These calculated values have been blurred a little, so none is exact

Within approximate hybrid DFT (HSE06), the F-B pair ($\mathrm{F_{O}}$–$\mathrm{B_{Si}}$) in sinoite (Si$_{2}$N$_{2}$O) (remark: B_Si–F_O(-2) is lower with its parts further apart; the host may rearrange around B_Si–F_O(-2)) is found to have a (-2/0) defect level above the top of the valence band of 5.95 eV. The Zr-Sc pair ($\mathrm{Zr_{Hf}}$–$\mathrm{Sc_{Hf}}$) in monoclinic HfO$_{2}$ was studied in approximate hybrid DFT (HSE06), where its (0/+1) defect level above the top of the valence band equals 0.45 eV. La on Hf's site next to Ti on Hf's site in HfZrO4 (Pc) (an ordered alloy) was studied in approximate hybrid DFT (HSE06), where its (-1/0) defect level above the top of the valence band equals 0.29 eV. Within approximate hybrid DFT (HSE06), F on O's site next to interstitial O in cubic Y2O3 (Ia-3) (remark: the host may rearrange around F_O–O_i(+2); the host may rearrange around F_O–O_i(+1)) is found to have a (+1/+2) defect level above the top of the valence band of 0.34 eV. The P-Ge pair ($\mathrm{P_{Si}}$–$\mathrm{Ge_{Si}}$) in β-Si$_{3}$N$_{4}$ was studied in approximate hybrid DFT (HSE06), where its (-1/+1) defect level above the top of the valence band equals 3.66 eV. Within approximate hybrid DFT (HSE06), the Sr-Mg pair ($\mathrm{Sr_{La}}$–$\mathrm{Mg_{Al}}$) in rhombohedral LaAlO$_{3}$ (No. 167) (remark: the host may rearrange around Mg_Al–Sr_La(+1)) is found to have a (0/+1) defect level above the top of the valence band of -0.37 eV. Within approximate hybrid DFT (HSE06), N on O's site in α-quartz GeO2 (P3121) (remark: the host may rearrange around N_O(+2)) is found to have a (+1/+2) defect level above the top of the valence band of 1.27 eV. Within approximate hybrid DFT (HSE06), the S-F pair ($\mathrm{S_{O}}$–$\mathrm{F_{O}}$) in monoclinic Ga$_{2}$O$_{3}$ is found to have a (+1/+3) defect level above the top of the valence band of 0.84 eV. The K-Al pair ($\mathrm{K_{i}}$–$\mathrm{Al_{Si}}$) in alpha-quartz SiO$_{2}$ was studied in approximate hybrid DFT (HSE06), where its (0/+1) defect level above the top of the valence band equals 0.52 eV. The F-S pair ($\mathrm{F_{i}}$–$\mathrm{S_{C}}$) in 4H-SiC (No. 186) was studied in approximate hybrid DFT (HSE06), where its (0/+1) defect level above the top of the valence band equals 2.36 eV. Within approximate hybrid DFT (HSE06), the vacancy-Si pair ($\mathrm{Vac_{In}}$–$\mathrm{Si_{In}}$) in bixbyite In$_{2}$O$_{3}$ (remark: the host may rearrange around Si_In–v_In(+1)) is found to have a (-2/+1) defect level above the top of the valence band of 2.12 eV. The Si-S pair ($\mathrm{Si_{C}}$–$\mathrm{S_{C}}$) in C (No. 227) was studied in approximate hybrid DFT (HSE06), where its (+1/+2) defect level above the top of the valence band equals 3.13 eV. The N-F pair ($\mathrm{N_{O}}$–$\mathrm{F_{O}}$) in α-Al$_{2}$O$_{3}$ (No. 167) was studied in approximate hybrid DFT (HSE06), where its (-2/0) defect level above the top of the valence band equals 8.52 eV. The N-C pair ($\mathrm{N_{i}}$–$\mathrm{C_{i}}$) in Si was studied in approximate hybrid DFT (HSE06), where its (-1/0) defect level above the top of the valence band equals 0.67 eV. The Si-Ge pair ($\mathrm{Si_{Al}}$–$\mathrm{Ge_{Al}}$) in AlN was studied in approximate hybrid DFT (HSE06), where its (0/+2) defect level above the top of the valence band equals 4.15 eV. Interstitial F ($\mathrm{F_{i}}$) in monoclinic ZrO$_{2}$ (No. 14) was studied in approximate hybrid DFT (HSE06) (remark: the host may rearrange around F_i(0); F_i can rearrange into a lower defect), where its (-1/0) defect level above the top of the valence band equals 1.31 eV.